Predictions of a model fitted to DFT for real and hypothetical materials (not calculations)

[ML-HSE06 + spin-orbit coupling] interface of Ga0.5In0.5As with Al0.375In0.625P, pseudomorphic on AlSb(001) (remark: this method failed a lab check): CBO (In0.625Al0.375P − In0.5Ga0.5As) = 0.8 eV
[ML-HSE] Al0.59Si0.33Ti0.08O1.705 glass (remark: a learned potential made the glass): predicted electronic band gap taking tail states into account = 4.6 eV
[ML-r²SCAN+U] Sr6TaCoP2O7(100) surface (C2/m), from the bulk band edges: ionization energy = 2.3 eV
[an ML model of a dielectric-dependent hybrid + spin-orbit coupling] LaSc0.75Y0.25O3/Sr0.5Ca0.5ZrO3 on BaSn0.75Ge0.25O3(001) (remark: this method failed a lab check): CBO (Sr0.5Ca0.5ZrO3 − LaSc0.75Y0.25O3) = -0.8 eV
[ML-r²SCAN+rVV10] W3Cu2 (I4/mmm), (001) surface: surface energy = 2.4 J/m²
[ML-r²SCAN] Mn2Ni5Ge (P4/mmm): Drude plasma energy ħΩ_p = 4.5 eV
[ML-r²SCAN] VIr6Ga (P4/mmm): incompressibility = 322 GPa
[ML-r²SCAN+rVV10 with HSE06 band edges] GeAsS (Pnna), N on S's site (remark: further charges may be stable): acceptor ionization energy (0/−1) = 0.9 eV